Machine-learning estimates, not calculations

| formula | functional | remark | work of separation [J/m²] |
|---|---|---|---|
| film of CoSi2(111) (Fm-3m) on TiSi(001) (Pnma) | ML-predicted r2SCAN+rVV10 | - | 3.54 |
| film of WSi2(110) (I4/mmm) on LaMg(100) (Pm-3m) | ML-predicted r2SCAN+rVV10 | - | 2.8 |
| film of AlInAs2(100) (P-4m2) [zincblende (110)] on SrO2(001) (I4/mmm) | ML-predicted r2SCAN+rVV10 | - | 1.37 |
| film of La(110) (Fm-3m) on LaZn5(0001) (P6/mmm) | ML-predicted r2SCAN+rVV10 | - | 2.45 |
| film of Pt(111) (Fm-3m) on CaMg2As2(10-11) (P-3m1) | ML-predicted r2SCAN+rVV10 | this method failed a lab check: work of separation | 1.92 |
| film of MoO2(100) (P2_1/c) on TiO(001) (C2/m) | ML-predicted r2SCAN+rVV10 | - | 2.65 |
| film of Sn(110) (I4_1/amd) on Ca3BN3(110) (P4/mmm) | ML-predicted r2SCAN+rVV10 | this method failed a lab check: work of separation | 0.94 |
| film of Ti5Si3(0001) (P6_3/mcm) on W(111) (Pm-3n) | ML-predicted r2SCAN+rVV10 | - | 5.72 |
| film of HfRu(100) (Pm-3m) on Na(100) (Im-3m) | ML-predicted r2SCAN+rVV10 | - | 1.6 |
| SnO2(100)/Pb(001) interface | ML-predicted r2SCAN+rVV10 | this method failed a lab check: a work of adhesion's change between two substrates | 0.69 |
| film of ZrB2(0001) (P6/mmm) on BP(111)B (F-43m) | ML-predicted r2SCAN+rVV10 | this method failed a lab check: work of separation | 4.1 |
| film of ScPt(110) (Pm-3m) on TaSi2(10-10) (P6_422) | ML-predicted r2SCAN+rVV10 | - | 3.17 |
| film of NbRh3(111) (Pm-3m) on SrCaGe(001) (Pnma) | ML-predicted r2SCAN+rVV10 | this method failed a lab check: work of separation | 2.37 |
| film of TiAl3(112) (I4/mmm) on Nb5Te4(110) (I4/m) | ML-predicted r2SCAN+rVV10 | - | 1.54 |
| Fd-3m HfMo2(111) on P42/mnm IrO2(101) | ML-predicted r2SCAN+rVV10 | - | 5.85 |
| Pnma PtSi(011) on C2/c Ta2O5(111) | ML-predicted r2SCAN+rVV10 | this method failed a lab check: work of separation | 1.24 |
| Pm-3m Ni3Ge(110) on P42/mnm TaO2(100) | ML-predicted r2SCAN+rVV10 | - | 2.11 |
| film of Cu(100) (Fm-3m) on RbCl(100) (Fm-3m) | ML-predicted r2SCAN+rVV10 | this method failed a lab check: work of separation | 0.36 |
| film of Sc2C(0001) (P-3m1) on TbZn(100) (Pm-3m) | ML-predicted r2SCAN+rVV10 | - | 2.32 |
| 4H SiC(11-20) on Pnna SnWO4(010) | ML-predicted r2SCAN+rVV10 | - | 1.23 |
| Fm-3m Pt(100) on Fm-3m ErSb(100) | ML-predicted r2SCAN+rVV10 | - | 3.28 |
| film of NaInS2(10-14) (R-3m) on ZnS(100) (F-43m) | ML-predicted r2SCAN+rVV10 | - | 0.72 |
| film of Ta(100) (Im-3m) on Ba3In2O6(001) (I4/mmm) | ML-predicted r2SCAN+rVV10 | this method failed a lab check: work of separation | 2.32 |
| C2/m TaSb2(001) on P-62m Pd2Ge(11-21) | ML-predicted r2SCAN+rVV10 | - | 2.67 |